As2Ge2S7 in No. 33 / ML-GW (G0W0 from r2SCAN) / estimated bandgap energy: 3.78 eV
SrSi(PO4)2 in C2/m / ML-DFT-HSE06 / estimated bandgap energy: 7.51 eV
InLuMg2Te4 in No. 82 / ML-DFT-HSE06 / estimated bandgap energy: 1.70 eV
Al21Lu3S32 in No. 31 / ML-DFT-HSE06 / estimated bandgap energy: 1.29 eV
As8Bi6O36Pd3ThZr2 in No. 1 / ML-DFT-HSE06 / estimated bandgap energy: 2.38 eV
NiTa2Te6 in No. 12 / ML-DFT-HSE06 / estimated bandgap energy: 0.00 eV
OS2SmYb in No. 111 / ML-DFT-HSE06 (remark: 4f levels left out) / estimated bandgap energy: 1.76 eV
In2Mo3O12 in No. 15 / ML-DFT-HSE06 / estimated bandgap energy: 4.71 eV
Ge6MnNi6 in No. 191 / ML-DFT-HSE06 / estimated bandgap energy: 0.00 eV
AgCoF6 in No. 12 / ML-DFT-HSE06 / estimated bandgap energy: 2.50 eV
Al2NiSe4 in No. 164 / ML-G0W0 with spin-orbit coupling / estimated bandgap energy: 1.97 eV
BeHfO3 in Pnma / ML-DFT-HSE06 / estimated bandgap energy: 6.07 eV